{"formula": "Mg3Fe8CoO16", "sg": "Imma", "xc": "ML-r²SCAN+rVV10", "predicted band gap [eV]": 0.57}
{"formula": "copper manganese iron oxide (Cu₇MnFe₁₀O₂₄)", "sg": "C2/m, no. 12", "xc": "ML-r²SCANh", "predicted band gap [eV]": 1.69}
{"formula": "intermetallic Li₄Tl₃Pb", "sg": "I4/mmm, no. 139", "xc": "ML-r²SCAN", "predicted band gap [eV]": 0.00}
{"formula": "CuAu(101) on ZrO2-ended BaZrO3(001) (cubic perovskite structure)", "xc": "ML-r²SCAN+rVV10", "remark": "this method failed a lab check", "work of separation [J/m²]": 1.04}